formula & method & remark & energy of formation ΔE$_{f}$ [eV/atom] \\
\hline
amorphous Ge35N41H14Si10 at 2.801 g/cm³ & ML-r2SCAN+rVV10 & a learned potential made the glass & -0.4 \\
a-B$_{14}$C$_{30}$H$_{36}$N$_{20}$ (ρ = 2.820 g/cm³) & ML-r2SCAN+rVV10 & a learned potential made the glass & 0.0 \\
a-Hf$_{0.82}$Al$_{0.18}$O$_{1.06}$N$_{0.57}$ & ML-r2SCAN+rVV10 & a learned potential made the glass & -2.9 \\
a-In$_{41}$Ge$_{18}$Se$_{41}$ (at.%) & ML-r2SCAN+rVV10 & a learned potential made the glass & -0.3 \\
amorphous Ta45Lu25W25Ti5 oxide & ML-r2SCAN+rVV10 & a learned potential made the glass & -3.0 \\
W$_{67}$Fe$_{23}$Ta$_{10}$ amorphous alloy (at.%) & ML-r²SCAN & a learned potential made the glass & 0.4 \\
a-Ge$_{25}$As$_{29}$Te$_{46}$ (at.%) & ML-r2SCAN+rVV10 & a learned potential made the glass & 0.1 \\
a-Ag$_{53}$Ga$_{34}$Ge$_{6}$Se$_{7}$ (at.%) & ML-r2SCAN+rVV10 & a learned potential made the glass & 0.1 \\